{"formula": "Ba impurity in Ir at T = 850 K", "xc": "ML-r2SCAN meta-GGA", "free energy of segregation to grain boundaries [eV]": -2.6}
{"formula": "S in Pd at 900 K", "xc": "ML-r2SCAN meta-GGA", "free energy of segregation to grain boundaries [eV]": -1.0}
{"formula": "Au in Pd at 600 K", "xc": "ML-r2SCAN meta-GGA", "free energy of segregation to grain boundaries [eV]": -0.2}
{"formula": "In impurity in Ag at T = 500 K", "xc": "ML-r2SCAN meta-GGA", "free energy of segregation to grain boundaries [eV]": -0.1}
{"formula": "P impurity in Ni at T = 400 K", "xc": "ML-r2SCAN meta-GGA", "free energy of segregation to grain boundaries [eV]": -1.1}
{"formula": "Re impurity in Cu at T = 850 K", "xc": "ML-r2SCAN meta-GGA", "free energy of segregation to grain boundaries [eV]": -0.3}
{"formula": "P impurity in Cu at T = 700 K", "xc": "ML-r2SCAN meta-GGA", "free energy of segregation to grain boundaries [eV]": -0.8}
{"formula": "K impurity in Ag at T = 500 K", "xc": "ML-r2SCAN meta-GGA", "free energy of segregation to grain boundaries [eV]": -0.9}
{"formula": "S impurity in Al at T = 500 K", "xc": "ML-r2SCAN meta-GGA", "free energy of segregation to grain boundaries [eV]": -1.1}
{"formula": "Mn impurity in Al at T = 650 K", "xc": "ML-r2SCAN meta-GGA", "free energy of segregation to grain boundaries [eV]": -0.1}
{"formula": "La impurity in Al at T = 450 K", "xc": "ML-r2SCAN meta-GGA", "free energy of segregation to grain boundaries [eV]": -1.8}
{"formula": "Au impurity in Cu at T = 800 K", "xc": "ML-r2SCAN meta-GGA", "free energy of segregation to grain boundaries [eV]": -0.3}
{"formula": "I impurity in Al at T = 700 K", "xc": "ML-r2SCAN meta-GGA", "free energy of segregation to grain boundaries [eV]": -1.8}
{"formula": "Na impurity in Ru at T = 600 K", "xc": "ML-r2SCAN meta-GGA", "free energy of segregation to grain boundaries [eV]": -0.9}
{"formula": "Pd impurity in Ti at T = 550 K", "xc": "ML-r2SCAN meta-GGA", "free energy of segregation to grain boundaries [eV]": -0.3}
{"formula": "I in Ru at 800 K", "xc": "ML-r2SCAN meta-GGA", "free energy of segregation to grain boundaries [eV]": -1.4}
{"formula": "Zn impurity in Mo at T = 550 K", "xc": "ML-r2SCAN meta-GGA", "free energy of segregation to grain boundaries [eV]": -0.6}
{"formula": "B impurity in Ni at T = 800 K", "xc": "ML-r2SCAN meta-GGA", "free energy of segregation to grain boundaries [eV]": -1.6}
{"formula": "Cd in Mo at 700 K", "xc": "ML-r2SCAN meta-GGA", "free energy of segregation to grain boundaries [eV]": -1.0}
{"formula": "Te impurity in Al at T = 500 K", "xc": "ML-r2SCAN meta-GGA", "free energy of segregation to grain boundaries [eV]": -1.1}
{"formula": "C impurity in Rh at T = 650 K", "xc": "ML-r2SCAN meta-GGA", "free energy of segregation to grain boundaries [eV]": -0.7}
{"formula": "I impurity in Ag at T = 400 K", "xc": "ML-r2SCAN meta-GGA", "free energy of segregation to grain boundaries [eV]": -0.7}
{"formula": "Ir impurity in Au at T = 400 K", "xc": "ML-r2SCAN meta-GGA", "free energy of segregation to grain boundaries [eV]": -0.1}
{"formula": "Zr impurity in Ti at T = 550 K", "xc": "ML-r2SCAN meta-GGA", "free energy of segregation to grain boundaries [eV]": -0.2}
{"formula": "Sn impurity in Ru at T = 800 K", "xc": "ML-r2SCAN meta-GGA", "free energy of segregation to grain boundaries [eV]": -0.7}
{"formula": "Re impurity in Mo at T = 900 K", "xc": "ML-r2SCAN meta-GGA", "free energy of segregation to grain boundaries [eV]": -0.3}
{"formula": "Nb impurity in Pd at T = 600 K", "xc": "ML-r2SCAN meta-GGA", "free energy of segregation to grain boundaries [eV]": -0.1}
{"formula": "Mg impurity in Ta at T = 400 K", "xc": "ML-r2SCAN meta-GGA", "free energy of segregation to grain boundaries [eV]": -0.6}
{"formula": "S impurity in Cu at T = 750 K", "xc": "ML-r2SCAN meta-GGA", "free energy of segregation to grain boundaries [eV]": -0.9}
{"formula": "K in Ni at 900 K", "xc": "ML-r2SCAN meta-GGA", "free energy of segregation to grain boundaries [eV]": -2.0}
{"formula": "Nb impurity in W at T = 600 K", "xc": "ML-r2SCAN meta-GGA", "free energy of segregation to grain boundaries [eV]": -0.3}
{"formula": "Zr impurity in Ag at T = 850 K", "xc": "ML-r2SCAN meta-GGA", "free energy of segregation to grain boundaries [eV]": -0.1}